Every entry in this file is a machine-learned estimate of what the listed functional would return, not a calculated or measured result. Some random noise has been added.

As for the aluminum interstitial located at the Ge(110)/Ti (hcp) boundary (remark: an idealized interface), the interface segregation energy (lowest-energy interface site minus semiconductor bulk site) with estimated r2SCAN meta-GGA comes out at -2.9 eV.
The entry for one tin atom in place of a host Si atom in the interfacial region of Gd3Si5/SiGe(001) (remark: an idealized interface) records the estimated r2SCAN meta-GGA interfacial dopant segregation energy as -0.57 eV.
This section concerns an interstitial hydrogen atom at the plane of contact between Ti2In5 and Si(111) (remark: an idealized interface), whose dopant segregation energy in estimated r2SCAN meta-GGA is -1.66 eV.
In the estimated r2SCAN meta-GGA description of gallium on the Ge sublattice at the Ge(001) face beneath a layer of Er5Si3 (remark: an idealized interface), the segregation energy per dopant atom is about -0.8 eV.
Here the solute segregation energy (energy with the dopant at its preferred interface site less that with it in the semiconductor) for zinc occupying one Si site at the junction of a-Ta0.6Si0.4O2.3 and Si(001) (remark: an idealized interface; a learned potential made the glass) is given by estimated r2SCAN meta-GGA as 0.1 eV.
We report the estimated r2SCAN meta-GGA dopant segregation energy for one hafnium atom in an interstitial position where a-HfTiO4 meets Si(001) (remark: an idealized interface; a learned potential made the glass) as -2.8 eV.
